Within ML-r²SCAN+rVV10, a film of cubic ZrN(100) on β-DyH2(111) is found to have a contact potential V_c of -0.79 eV.
Ac4O2Te3Br2 [P-3m1] was studied in ML-r²SCAN, where its in-plane (ab) hole effective mass equals 0.86 m₀.
Within ML-r²SCAN+rVV10, KMnSb [P4/nmm] (T/K = 300) is found to have a κ_lat of 3.9 W/(m K).
Within ML-r²SCAN+rVV10, K4Y3ScSe4S4 [R3m] is found to have a density of 3.64 g/cc.